Properties predicted by machine learning for known or invented materials (not first-principles results).

Calculations on Si3N4 (P63/m, #176) with ML-DFT-r2SCAN yield a mean linear CTE at 300 K of 0.8 ppm/K.